Approximate values from a learned model.

* SrBi2Si3O9(TeO3) (P213): ML-DFT-r2SCAN rigidity modulus 46.2 GPa
* monoclinic K₂BaCaH₆ (#3): ML-r²SCAN+D4 bulk modulus B0 20.6 GPa